Task: estimate the ML-r2SCAN result for Mg<sub>5</sub>Co<sub>9</sub>Si<sub>15</sub>Mo<sub>2</sub>N<sub>5</sub> in I4/mmm.
Answer: K<sub>0</sub> 198 GPa

Q: What does ML-r2SCAN give for YAg<sub>5</sub>Al<sub>2</sub> in Immm?
A: The K<sub>0</sub> is 89 GPa.

Task: estimate the ML-r2SCAN result for ScSbO<sub>4</sub> in I4<sub>1</sub>/a.
Answer: K<sub>0</sub> 181 GPa

Task: estimate the ML-r2SCAN result for MnFe<sub>4</sub>Al in P-1.
Answer: K<sub>0</sub> 136 GPa